Approximate values from a learned model for materials that may not exist (not calculations).

crystal & theory & interface energy [J/m²] \\
\hline
NbAu$_2$/3C-SiC (110) interface & ML-DFT-r2SCAN & 2.25 \\